Surrogate-model predictions

- o-HfO2 (Pca21), N_O-Se_O complex: ML-predicted HSE06 pair binding energy for a Fermi level at the conduction band's bottom 0 eV
- θ-Al2O3 (C2/m), Ni atom occupying an Al site next to an O vacancy: ML-estimated HSE06 binding energy of the 0 complex 1.9 eV
- 3C-SiC (F-43m), Ge_Si-Sn_C pair: surrogate HSE06 (remark: shallow levels aren't counted) +1/0 charge-state transition energy above the VBM 0.74 eV